Surrogate-model predictions:

## ML ZrS<sub>3</sub>/Td-MoTe<sub>2</sub>
ML-r2SCAN+rVV10 results
unrelaxed work of adhesion: 0.29 J/m2